Estimated by a model fitted to DFT

Crystal, Symmetry, System, Theory, Result
sapphire (Al2O3), -, carbon interstitial next to yttrium incorporated on the aluminum sublattice, surrogate DFT-HSE06, "E_bind (Y_Al^{0} + C_i^{4+} ⇌ (Y_Al-C_i)^{4+}, positive means attraction) 0.4 eV"
cuprite Cu2O, -, sodium incorporated on the copper sublattice next to boron incorporated on the copper sublattice, ML-DFT-HSE06, "E_bind (B_Cu^{+} + Na_Cu^{0} ⇌ (B_Cu-Na_Cu)^{+}, positive means attraction) 0.37 eV"
alpha-quartz SiO2, No. 154, strontium incorporated on the silicon sublattice next to aluminum incorporated on the silicon sublattice, surrogate DFT-HSE06, "E_bind (Al_Si^{0} + Sr_Si^{0} ⇌ (Al_Si-Sr_Si)^{0}, positive means attraction) 1.96 eV"
monoclinic HfO2, P21/c, Nb on Hf's site next to P on Hf's site, estimated DFT-HSE06, "E_bind (Nb_Hf^{0} + P_Hf^{-} ⇌ (Nb_Hf-P_Hf)^{-}, positive means attraction) 0.21 eV"
monoclinic ZrO2, -, titanium incorporated on the zirconium sublattice next to iodine incorporated on the oxygen sublattice, estimated DFT-HSE06, "E_bind (I_O^{0} + Ti_Zr^{-} ⇌ (I_O-Ti_Zr)^{-}, positive means attraction) 1.11 eV"
beta-Ga2O3, -, molybdenum incorporated on the gallium sublattice next to chlorine incorporated on the oxygen sublattice, ML-DFT-HSE06, "E_bind (Fermi level at the host's own trapped hole's level, positive means attraction) -1.36 eV"
wurtzite AlN, P63mc, C on Al's site next to Fe on Al's site, surrogate DFT-HSE06, "E_bind (neutral defects, positive means attraction) 1.79 eV"
ordered Hf0.5Zr0.5O2, No. 7, "yttrium incorporated on the zirconium sublattice next to potassium incorporated on the zirconium sublattice, ordered alloy", ML-DFT-HSE06, "E_bind (neutral defects, positive means attraction) 0.67 eV"
zinc-blende GaAs, F-43m, Sn on Ga's site next to interstitial Cr, estimated DFT-HSE06, "E_bind (EF = Ev + Eg/2, positive means attraction) -0.24 eV"
InGaZnO4, No. 10, "yttrium incorporated on the zinc sublattice next to bromine incorporated on the oxygen sublattice, ordered alloy", ML-predicted DFT-HSE06, "E_bind (Br_O^{+} + Y_Zn^{+} ⇌ (Br_O-Y_Zn)^{2+}, positive means attraction) -0.31 eV"
4H-SiC, No. 186, manganese interstitial next to phosphorus incorporated on the silicon sublattice, ML-DFT-HSE06, "E_bind (P_Si^{+} + Mn_i^{-} ⇌ (P_Si-Mn_i)^{0}, positive means attraction) 0.74 eV"
zinc-blende Si0.5Ge0.5, -, "selenium incorporated on the germanium sublattice next to antimony incorporated on the silicon sublattice, ordered alloy", ML-predicted DFT-HSE06, "E_bind (neutral defects, positive means attraction) 0.86 eV"
beta-Si3N4, No. 176, tin incorporated on the silicon sublattice next to sulfur incorporated on the nitrogen sublattice, ML-predicted DFT-HSE06, "E_bind (S_N^{+} + Sn_Si^{2-} ⇌ (S_N-Sn_Si)^{-}, positive means attraction) 2.31 eV"
zinc-blende GaP, No. 216, lanthanum incorporated on the gallium sublattice next to lanthanum incorporated on the gallium sublattice, surrogate DFT-HSE06, "E_bind (La_Ga^{0} + La_Ga^{0} ⇌ (La_Ga-La_Ga)^{0}, positive means attraction) -0.07 eV"
rhombohedral perovskite LaAlO3, -, silicon incorporated on the lanthanum sublattice next to carbon incorporated on the aluminum sublattice, ML-DFT-HSE06, "E_bind (n-type limit, EF = Ec, positive means attraction) 1.73 eV"
α-Ge, -, oxygen interstitial next to the nickel interstitial, ML-estimated DFT-HSE06, "E_bind (Ni_i^{0} + O_i^{0} ⇌ (Ni_i-O_i)^{0}, positive means attraction) 0.37 eV"
bixbyite In2O3, -, tin incorporated on the indium sublattice next to hafnium incorporated on the indium sublattice, ML-DFT-HSE06, "E_bind (Hf_In^{+} + Sn_In^{+} ⇌ (Hf_In-Sn_In)^{2+}, positive means attraction) -0.34 eV"
α-GaN, -, carbon interstitial next to barium incorporated on the gallium sublattice, ML-estimated DFT-HSE06, "E_bind (n-type limit, EF = Ec, positive means attraction) 0.33 eV"
wurtzite ZnO, P63mc, As on O's site next to Mg on Zn's site, ML-DFT-HSE06, "E_bind (As_O^{3+} + Mg_Zn^{0} ⇌ (As_O-Mg_Zn)^{3+}, positive means attraction) 0.16 eV"
sphalerite-type CdTe, -, titanium incorporated on the cadmium sublattice next to iodine incorporated on the tellurium sublattice, surrogate DFT-HSE06, "E_bind (p-type limit, EF = Ev, positive means attraction) -0.73 eV"
diamond cubic Si, -, single vacancy next to palladium at a substitutional site, surrogate DFT-HSE06, "E_bind (n-type limit, EF = Ec, positive means attraction) 2.95 eV"
sinoite (Si2N2O), -, gallium incorporated on the oxygen sublattice next to carbon incorporated on the oxygen sublattice, estimated DFT-HSE06, "E_bind (p-type limit, EF = Ev, positive means attraction) 0.87 eV"
cubic diamond (C), -, copper interstitial next to zinc at a substitutional site, surrogate DFT-HSE06, "E_bind (EF = Ev + Eg/2, positive means attraction) 3.59 eV"
CaF2, Fm-3m, B on Ca's site next to interstitial Na, ML-DFT-HSE06, "E_bind (neutral defects, positive means attraction) 3.01 eV"
2H-WSe2, P63/mmc, Al on W's site next to interstitial F, ML-predicted DFT-HSE06, "E_bind (neutral defects, positive means attraction) 0.58 eV"